Machine-learning estimates, not calculations

estimated r2SCAN+rVV10 run on I-42d CuGaSe2(110) on Pnma Bi2S3(100) finished: work of separation W_sep = 0.4 J/m²
estimated r2SCAN+rVV10 run on TiSe(10-10) (P6₃/mmc)/HfGe₂(010) (Cmcm) finished: work of separation W_sep = 1.6 J/m²
estimated r2SCAN+rVV10 run on Ti₃Ge(101) (I-4)/BiO₂(100) (C2/c) (remark: this method failed a lab check: work of separation) finished: work of separation W_sep = 4.3 J/m²
estimated r2SCAN+rVV10 run on AgSbF₆(100) (Ia-3)/Mg₃NF₃(100) (Pm-3m) finished: work of separation W_sep = 1.1 J/m²